Estimated by a model fitted to DFT

Si(i)^+4 in ZnTe in F-43m (zinc-blende) was studied in ML-r2SCAN, where its activation energy for migration equals 1.42 eV.